Compound & Functional & Remark & Work per unit area to separate the interface into two free surfaces [J/m^2] \\
\hline
Fm-3m NdS(100) on P42/mnm RuO2(110) & ML-r2SCAN+rVV10 & this method failed a lab check & 3.05 \\
TmTl(111)/tetragonal BaTiO$_{3}$(100) interface & ML-r2SCAN+rVV10 & this method failed a lab check & 2.80 \\
P-3m1 CaCd2As2(0001) on R3m MoS2(0001) & ML-r2SCAN+rVV10 & this method failed a lab check & 0.46 \\
I41/amd YSi2(101) on P42/nmc Nb4O5(100) & ML-r2SCAN+rVV10 & this method failed a lab check & 3.10 \\
AlP(100)/YF$_{3}$(101) interface & ML-r2SCAN+rVV10 & this method failed a lab check & 0.98 \\
Bi$_{2}$OS$_{2}$(001)/Si$_{3}$Ge(110) [diamond structure (100)] interface & ML-r2SCAN+rVV10 & this method failed a lab check & 1.19 \\
In$_{2}$O$_{3}$(100)/TiSi$_{2}$(010) (Cmcm) interface & ML-r2SCAN+rVV10 & this method failed a lab check & 2.59 \\
PrMg(100)/NaCl(100) interface & ML-r2SCAN+rVV10 & this method failed a lab check & 0.41 \\
Ir(111)/Mg$_{3}$Sb$_{2}$(10$\bar{1}$1) interface, coincidence cell 2 & ML-r2SCAN+rVV10 & this method failed a lab check & 2.05 \\
PdCoO$_{2}$(01$\bar{1}$2)/CaZn$_{2}$P$_{2}$(0001) interface & ML-r2SCAN+rVV10 & this method failed a lab check & 1.15 \\
Ta$_{2}$Si(112)/PtIn$_{2}$(111) interface & ML-r2SCAN+rVV10 & this method failed a lab check & 2.65 \\
I-42d AgInS2(101) on P212121 BaGeO3(001) & ML-r2SCAN+rVV10 & this method failed a lab check & 0.71 \\
BaS(100)/Sr$_{2}$NI(0001) interface & ML-r2SCAN+rVV10 & this method failed a lab check & 0.22 \\
R-3m Bi2Te3(0001) on C2/c SrGa4O7(100) & ML-r2SCAN+rVV10 & this method failed a lab check & 0.55 \\
BaPdS$_{2}$(110)/cubic ZnS(100) interface & ML-r2SCAN+rVV10 & this method failed a lab check & 0.64 \\
R-3m NaLuS2(10-14) on Ia-3 Sc2O3(110) & ML-r2SCAN+rVV10 & this method failed a lab check & 1.22 \\
Pd$_{16}$S$_{7}$(110)/La$_{2}$Zr$_{2}$O$_{7}$(110) interface & ML-r2SCAN+rVV10 & this method failed a lab check & 0.98 \\
P4/mmm PdHg(110) on P4/nmm SnO(001) & ML-r2SCAN+rVV10 & this method failed a lab check & 0.95 \\
Bi$_{2}$Se$_{3}$(0001)/Na$_{2}$HgO$_{2}$(110) interface & ML-r2SCAN+rVV10 & this method failed a lab check & 0.28 \\
Bi$_{2}$Te$_{3}$(0001)/Sr$_{2}$PdO$_{3}$(001) interface & ML-r2SCAN+rVV10 & this method failed a lab check & 0.40 \\
ScAl$_{3}$(110)/RbDyO$_{2}$(0001) interface & ML-r2SCAN+rVV10 & this method failed a lab check & 0.31 \\
Pnnm RuSb2(010) on P63mc InN(11-20) & ML-r2SCAN+rVV10 & this method failed a lab check & 1.41 \\
I4/mcm Zr2Si(001) on P63mc AlN(10-10), fit 2 & ML-r2SCAN+rVV10 & this method failed a lab check & 2.83 \\
6H SiC(0001)A on I41/amd CaCrO4(110), fit 2 & ML-r2SCAN+rVV10 & this method failed a lab check & 2.59 \\